Predictions of a model fitted to DFT.

Calculations on an O-on-As antisite in SiAs<sub>4</sub>O<sub>8</sub> (F-43m) with ML-r²SCAN+rVV10 with HSE06 band edges (remark: further charges may be stable) yield a trap level E<sub>t</sub> − E<sub>v</sub> (-/0) of 1.56 eV.
With ML-HSE, we obtain for a substitutional Li impurity at the Cd site in Na<sub>6</sub>CdCl<sub>8</sub> (Fm-3m) (remark: further charges may be stable) a trap level E<sub>t</sub> − E<sub>v</sub> (-/0) of 0.75 eV.
With ML-HSE, we obtain for a substitutional N impurity at the Se site in zirconium triselenide (P2<sub>1</sub>/m) (remark: further charges may be stable) a trap level E<sub>t</sub> − E<sub>v</sub> (-/0) of 0.47 eV.
Calculations on N on O's site in ZrGeO4 (I41/a) with ML-r²SCAN with HSE06 band edges (remark: further charges may be stable) yield a trap level E<sub>t</sub> − E<sub>v</sub> (-/0) of 2.37 eV.
With ML-r²SCAN with HSE06 band edges, we obtain for Ni on Zr's site in MgZrN2 (I41/amd) (remark: further charges may be stable) a trap level E<sub>t</sub> − E<sub>v</sub> (-/0) of 0.57 eV.
With ML-r²SCAN with HSE06 band edges, we obtain for a substitutional N impurity at the S site in copper niobium sulfide (P-43m) (remark: further charges may be stable) a trap level E<sub>t</sub> − E<sub>v</sub> (-/0) of 0.88 eV.
Calculations on a substitutional S impurity at the F site in lithium hexafluoroarsenate(V) (R-3) with ML-r²SCAN with HSE06 band edges (remark: further charges may be stable) yield a trap level E<sub>t</sub> − E<sub>v</sub> (-/0) of 6.14 eV.
Calculations on the Zn vacancy in ZnInAlO<sub>4</sub> (Cmcm) with ML-DD-RSH-CAM (remark: further charges may be stable) yield a trap level E<sub>t</sub> − E<sub>v</sub> (-/0) of 2.31 eV.
Calculations on a substitutional Mg impurity at the Ga site in silver gallium germanium sulfide (I-4) with ML-r²SCAN with HSE06 band edges (remark: further charges may be stable) yield a trap level E<sub>t</sub> − E<sub>v</sub> (-/0) of 0.53 eV.
With ML-HSE, we obtain for a substitutional As impurity at the Se site in scandium sesquiselenide (Fddd) (remark: further charges may be stable) a trap level E<sub>t</sub> − E<sub>v</sub> (-/0) of 0.38 eV.
Calculations on a substitutional Mg impurity at the Al site in InAl<sub>3</sub>P<sub>4</sub> (P-43m) with ML-r²SCAN with HSE06 band edges (remark: further charges may be stable) yield a trap level E<sub>t</sub> − E<sub>v</sub> (-/0) of 0.13 eV.
With ML-r²SCAN+rVV10 with HSE06 band edges, we obtain for the K vacancy in K<sub>2</sub>ZrSe<sub>3</sub> (P2<sub>1</sub>/m) (remark: further charges may be stable) a trap level E<sub>t</sub> − E<sub>v</sub> (-/0) of 0.24 eV.
With ML-r²SCAN+rVV10 with HSE06 band edges, we obtain for a substitutional Eu impurity at the Sb site in InSbS<sub>3</sub> (Pnma) (remark: further charges may be stable) a trap level E<sub>t</sub> − E<sub>v</sub> (-/0) of 1.05 eV.
Calculations on interstitial I in tungsten(VI) dioxydiiodide (Pmc2<sub>1</sub>) with ML-HSE (remark: further charges may be stable) yield a trap level E<sub>t</sub> − E<sub>v</sub> (-/0) of 0.97 eV.
Calculations on a substitutional Cr impurity at the As site in SrAgAsO<sub>4</sub> (Cmcm) with ML-DD-RSH-CAM (remark: further charges may be stable) yield a trap level E<sub>t</sub> − E<sub>v</sub> (-/0) of 2.93 eV.
Calculations on interstitial O in calcium orthosilicate (Pnma) with ML-HSE (remark: further charges may be stable) yield a trap level E<sub>t</sub> − E<sub>v</sub> (-/0) of 2.93 eV.